Machine-learning estimates for possibly hypothetical materials (not simulated directly).

eulytine-type Bi4Ge3O12(110) with a rutile-type RuO2(100) overlayer
functional: ML-r²SCAN+rVV10
remark: this method failed a lab check
W_sep: 1.00 J/m²

hexagonal K3Sb(0001) with a tetragonal Pb2ZrTiO6(100) [perovskite (110)] overlayer
functional: ML-r²SCAN+rVV10
remark: this method failed a lab check
W_sep: 0.76 J/m²

hexagonal Cr2AlC(0001) with a hexagonal BaAg5(11-21) overlayer
functional: ML-r²SCAN+rVV10
remark: this method failed a lab check
W_sep: 2.73 J/m²

cubic CeO2(110) with a cubic NaCl(100) overlayer
functional: ML-r²SCAN+rVV10
remark: this method failed a lab check
W_sep: 0.64 J/m²

Fm-3m CaS(100) on I-42m Cu2HgSiTe4(110)
functional: ML-r²SCAN+rVV10
remark: this method failed a lab check
W_sep: 0.43 J/m²

cubic CdSe(100) with a cubic NaBr(100) overlayer
functional: ML-r²SCAN+rVV10
remark: this method failed a lab check
W_sep: 0.38 J/m²

orthorhombic perovskite BaTiO3(100) with an orthorhombic Ca2SnO4(101) overlayer
functional: ML-r²SCAN+rVV10
remark: this method failed a lab check
W_sep: 1.76 J/m²

cubic CaO(100) with a tetragonal CuAl2(101) overlayer
functional: ML-r²SCAN+rVV10
remark: this method failed a lab check
W_sep: 0.98 J/m²

cubic PbSe(100) with a tetragonal CdSnAs2(101) overlayer
functional: ML-r²SCAN+rVV10
remark: this method failed a lab check
W_sep: 0.44 J/m²

cubic ZnSe(110) with an orthorhombic Ba5Sb4(100) overlayer
functional: ML-r²SCAN+rVV10
remark: this method failed a lab check
W_sep: 0.77 J/m²

orthorhombic perovskite BaTiO3(010) with a fcc Cu(100) overlayer
functional: ML-r²SCAN+rVV10
remark: this method failed a lab check
W_sep: 1.02 J/m²

orthorhombic HfSi(001) with a body-centered cubic Ta(111) overlayer, coincidence cell 4
functional: ML-r²SCAN+rVV10
remark: this method failed a lab check
W_sep: 4.04 J/m²

double perovskite Ca3WO6(001) with a body-centered cubic K(100) overlayer, coincidence cell 3
functional: ML-r²SCAN+rVV10
remark: this method failed a lab check
W_sep: 0.73 J/m²

trigonal BaMg2Sb2(10-11) with a tetragonal AlInP2(001) [zincblende (100)] overlayer
functional: ML-r²SCAN+rVV10
remark: this method failed a lab check
W_sep: 0.81 J/m²

P63mc PbI2(0001) [4H polytype] on R-3m GeSb2Te4(0001)
functional: ML-r²SCAN+rVV10
remark: this method failed a lab check
W_sep: 0.21 J/m²

body-centered cubic Ta(110) with an orthorhombic V3B4(001) overlayer, coincidence cell 2
functional: ML-r²SCAN+rVV10
remark: this method failed a lab check
W_sep: 5.05 J/m²